ML-r²SCAN gives the (105) surface of YPd5Hg4 (I4/mmm) an electron work function of 4.25 eV.